Estimates for ideal, clean interfaces

Calculations on Ti₃AlC₂(0001) (P6₃/mmc) grown on GdAlO₃(110) (Pnma) with surrogate r²SCAN+rVV10 (remark: this method failed a lab check: work of separation) yield an ideal work of separation (W_sep) of 2.6 J m-2.

Calculations on the HfSi₂(101)/RuAl(110) interface with surrogate r²SCAN+rVV10 (remark: this method has passed no lab check, and failed one on pairs that react) yield a separation work of 3.6 J m-2.